Estimates for ideal, clean interfaces

estimated r2SCAN+rVV10 gives hexagonal HfB2(0001)/tetragonal Ti2N(210) a work of separation of 6.59 J/m².

estimated r2SCAN+rVV10 gives cubic Ti2C(111)/cubic Pd(111) a work of separation of 5.78 J/m².

estimated r2SCAN+rVV10 gives tetragonal K2PtCl4(111)/orthorhombic ZnSiN2(100) a work of separation of 0.75 J/m².

estimated r2SCAN+rVV10 gives orthorhombic ScSi(001)/tetragonal MnIr(101) a work of separation of 3.32 J/m².

estimated r2SCAN+rVV10 predicts that cubic TiTc(110)/orthorhombic NiGe(011) has a work of separation of 3.33 J/m².

estimated r2SCAN+rVV10 predicts that cubic ZrRu(100)/hexagonal YB2(10-11) has a work of separation of 3.88 J/m².

estimated r2SCAN+rVV10 gives monoclinic ZnSiO3(100)/hexagonal BeO(10-10) a work of separation of 1.21 J/m².

estimated r2SCAN+rVV10 predicts that hexagonal V2AlC(10-10)/cubic YbHg(110) has a work of separation of 1.87 J/m².

estimated r2SCAN+rVV10 predicts that rhombohedral RbLuS2(0001)/tetragonal BaS3(101) has a work of separation of 0.41 J/m².

estimated r2SCAN+rVV10 gives tetragonal In(110)/hexagonal Ho(10-11) a work of separation of 2.33 J/m².

estimated r2SCAN+rVV10 predicts that a Pd(001)/Pd2Si(10−11) stack (remark: this method has passed no lab check, and failed one on pairs that react) has a work of separation of 3.49 J/m².

estimated r2SCAN+rVV10 gives a TiAl(101)/Nb2C(01−12) stack (remark: this method has passed no lab check, and failed one on pairs that react) a work of separation of 3.31 J/m².

estimated r2SCAN+rVV10 predicts that monoclinic Co2Al9(001)/hexagonal GdInO3(10-10) (remark: this method failed a lab check: work of separation) has a work of separation of 2.08 J/m².

estimated r2SCAN+rVV10 predicts that R-3m PtTe(0001) on P42/mnm Ti2N(111) has a work of separation of 2.22 J/m².

estimated r2SCAN+rVV10 gives monoclinic Pt5Se4(001)/cubic YMg(110) a work of separation of 2.95 J/m².

estimated r2SCAN+rVV10 predicts that a Mo(110)/corundum-type Al2O3(11−20) stack (remark: this method failed a lab check: a work of adhesion's change between two substrates) has a work of separation of 2.11 J/m².

estimated r2SCAN+rVV10 gives tetragonal ZnAl2Se4(100)/tetragonal CaGeN2(001) a work of separation of 1.48 J/m².

estimated r2SCAN+rVV10 predicts that Pm-3n V3Sb(100) on P21/m NbSe3(001) has a work of separation of 2.4 J/m².

estimated r2SCAN+rVV10 gives hexagonal NbSi2(10-10)/cubic TaC(100) a work of separation of 2.48 J/m².

estimated r2SCAN+rVV10 predicts that a V(110)/Mo2N(001) stack (remark: this method has passed no lab check, and failed one on pairs that react) has a work of separation of 4.98 J/m².

estimated r2SCAN+rVV10 gives tetragonal Ag2ZnSnS4(001)/orthorhombic InS(100) a work of separation of 0.32 J/m².

estimated r2SCAN+rVV10 gives cubic Ir3Ge7(100)/cubic Ti3InN(100) a work of separation of 3.12 J/m².

estimated r2SCAN+rVV10 predicts that monoclinic TaSe3(001)/tetragonal Bi2MgO6(110) (remark: this method failed a lab check: work of separation) has a work of separation of 1.08 J/m².

estimated r2SCAN+rVV10 gives I4/mmm Hf3Te2(001) on R3m GeTe(11-20) (remark: this method failed a lab check: work of separation) a work of separation of 0.36 J/m².

estimated r2SCAN+rVV10 predicts that orthorhombic GeSe(100)/tetragonal Mg2NF(101) has a work of separation of 0.52 J/m².

estimated r2SCAN+rVV10 predicts that tetragonal Rb2CaH4(001)/cubic BP(100) has a work of separation of 1.46 J/m².

estimated r2SCAN+rVV10 gives hexagonal ZrNi3(0001)/monoclinic CaAl4O7(100) (remark: this method failed a lab check: work of separation) a work of separation of 1.38 J/m².

estimated r2SCAN+rVV10 gives cubic YMg(100)/trigonal ZrS2(0001) (remark: this method failed a lab check: work of separation) a work of separation of 2.38 J/m².

estimated r2SCAN+rVV10 gives Im-3m Fe(100) on P63/mmc Hf(0001) a work of separation of 5.09 J/m².

estimated r2SCAN+rVV10 predicts that hexagonal NbN(10-10)/rhombohedral Bi2Te3(0001) (remark: this method failed a lab check: work of separation) has a work of separation of 0.34 J/m².

estimated r2SCAN+rVV10 gives a Zn(0001)/V-terminated V3Si(001) stack (remark: this method has passed no lab check, and failed one on pairs that react) a work of separation of 2.97 J/m².

estimated r2SCAN+rVV10 predicts that a NiAl(110)/Ca-terminated CaZrO3(010) stack (remark: this method failed a lab check: a work of adhesion's change between two substrates) has a work of separation of 1.24 J/m².